Source of all values: a machine-learned model estimating the named method's output, not calculations or measurements. Some random noise has been added.

The ML-estimated HSE06 data give the interstitial trapping energy for the defect in germanium made by adding the Pt interstitial to the P3V complex (remark: all defects neutral) as 4.1 eV.
Method: ML-estimated HSE06; property: neutral-state binding energy; structure: the nearest-neighbour pair of the Zr interstitial and Be at a site normally held by Si in Si; value: 2.4 eV.
For a defect pair in SiGe, ordered as zinc blende (the real alloy is random) with one Se atom in place of a host Ge atom next to a single Cr interstitial, the binding energy (cost of moving the two defects far apart, all species neutral) at the ML-estimated HSE06 level of theory is 0.8 eV.
Applied to C occupying one P site next to substitutional As on the P site in zinc-blende InP (remark: all defects neutral), ML-estimated HSE06 gives the defect-pair binding energy as 0.0 eV.
Next is the 1NN complex of a single H atom replacing N with O substituting for N in cubic BN, where ML-estimated HSE06 puts the association energy (energy released on pairing, with all species neutral) at 2.85 eV.
With ML-estimated r2SCAN, the work of adhesion (energy per area to part the interface into relaxed surfaces, leaving the impurity where the energy is lower) for Rh(001) on monazite-type LaPO4(010) with an amount of S equivalent to 1/2 ML where the two meet (remark: not checked against measurements) is 0.0 J/m2.
The short answer is that the ML-estimated HSE06 binding energy for the N_Ge substitutional defect and the Al_Ge substitutional defect in adjacent positions in the SiGe (F-43m) lattice (remark: all defects neutral) is 1.20 eV.
ML-estimated HSE06 predicts the defect binding energy (pair and separate parts all uncharged, positive means bound) for Se occupying one S site and Cu at a site normally held by Mo side by side in monolayer MoS2 to be 0.58 eV.
In ML-estimated HSE06, the binding energy (neutral pair relative to its separate neutral parts, positive if bound) associated with an empty Sr lattice site next to substitutional Zn on the Ti site in SrTiO3 (I4/mcm) is -1.48 eV.
For ZnAl2O4(001) (spinel structure) coated with Ir(111), with S at an areal density of 12.3 nm^-2 at the boundary (remark: this method failed a lab check: a work of adhesion's change between two substrates), the work of separation (relaxed, with the impurity staying on whichever surface gives the lower energy) at the ML-estimated r2SCAN+rVV10 level of theory is about 0.37 J/m2.
The relaxed adhesion energy (work per area to split the interface, minimized over which surface keeps the impurity) obtained with ML-estimated r2SCAN for a film of TiN(001) on Al-ended V2AlC(0001) (211 MAX structure) with H at an areal density of 4.6 nm^-2 at the interface (remark: not checked against measurements) is 0.8 J/m2.
ML-estimated r2SCAN+rVV10 predicts the relaxed separation energy per unit area for the interface between Au(111) and O-ended delafossite-type PtCoO2(0001) containing B at 8.3 atoms per nm² (remark: this method has passed no lab check, and failed one on pairs that react) to be 2.5 J/m².
The ML-estimated r2SCAN prediction for the segregation energy of the Mo_i defect sitting between the Pd (fcc) film and the Ge(001) surface (remark: an idealized interface) is -2.5 eV.
In the ML-estimated r2SCAN+rVV10 description of TiN(001) on Mo-ended Mo2B(001) (CuAl2 structure) with an amount of Mn equivalent to 0.38 ML where the two meet (remark: this method has passed no lab check, and failed one on pairs that react), the work of separation (relaxed separated slabs minus the joined interface, per unit area, with the impurity on its preferred side) is 3.5 J/m².
The ML-estimated r2SCAN number for the segregation energy per dopant atom of one Au atom in an interstitial position at the interface between PtGe (MnP type) and Si(111) (remark: an idealized interface) is -2.3 eV.
